Calculated results with some random noise added

Formula & Space group & System & Functional & Remark & Result \\
\hline
monoclinic HfO2 & P21/c & nearest-neighbour pair of substitutional Sr on the Hf site and the Nb_Hf substitutional defect & approximate HSE06 & the host may rearrange around Nb_Hf–Sr_Hf(+2); a lower state of Nb_Hf–Sr_Hf(+2) may be missing; the host may rearrange around Nb_Hf–Sr_Hf(+1) & +2/+1 charge-state transition energy above the VBM 0.25 eV \\
wurtzite GaN & - & nearest-neighbor pair of an O atom occupying a N site and As at a N site & approximate HSE06 & - & +2/+1 thermodynamic level (from VBM) 0.3 eV \\
HfZrO4 & Pc & N on the O site, an ordered alloy & approximate HSE06 & - & +2/+1 level relative to the VBM 1.37 eV \\
α-quartz SiO2 & P3221 & substitutional Ga on the Si site directly beside K at an interstitial site & approximate HSE06 & the host may rearrange around Ga_Si–K_i(-2); some electrons of Ga_Si–K_i(-2) may be the host's own & ε(0/-2) above the valence band maximum 6.88 eV \\